crystal; functional; mass density (ρ) [g/cm3]
non-crystalline TaSiOxNy (Ta:Si = 50:50, O:N = 95:5); an ML model of a learned potential; 4.62
non-crystalline La0.84Si0.16O1.58; an ML model of a learned potential; 5.66
non-crystalline As0.12Se0.41S0.47; an ML model of a learned potential; 3.15
non-crystalline Al0.53Si0.42Ti0.05O1.735; an ML model of a learned potential; 2.55